Surrogate-model predictions (not calculations):

At the ML-DFT-r2SCAN level, the neutral S vacancy in monoclinic S6Sc2W (#14) shows a change in total supercell magnetisation on introducing a vacancy of 0.025 μ_B. At the ML-r2SCAN+U level, the neutral O vacancy in monoclinic Li4Mg2O10Si3 (#15) shows a change in total supercell magnetisation on introducing a vacancy of 0.000 μ_B. At the ML-r2SCAN+rVV10 level, the neutral Se vacancy in rhombohedral La2SeSn (#166) shows a change in total supercell magnetisation on introducing a vacancy of 0.007 μ_B. According to ML-DFT-r2SCAN, the neutral Ga vacancy in orthorhombic GaSiZn (#63) has a change in total supercell magnetisation on introducing a vacancy of 0.001 μ_B. According to ML-r2SCAN+rVV10, the neutral Ag vacancy in tetragonal AgGaHg2S4 (#121) has a change in total supercell magnetisation on introducing a vacancy of -0.001 μ_B. At the ML-DFT-r2SCAN level, a neutral N vacancy in CaAl2SiP3N9 (P1) shows a change in total supercell magnetisation on introducing a vacancy of 1.001 μ_B. According to ML-DFT-r2SCAN, a neutral Mo vacancy in NaMo2(PO4)3 (R-3c) has a change in total supercell magnetisation on introducing a vacancy of 0.402 μ_B. At the ML-DFT-r2SCAN level, the neutral Bi vacancy in orthorhombic AlBiCaSbY4 (#46) shows a change in total supercell magnetisation on introducing a vacancy of 0.060 μ_B.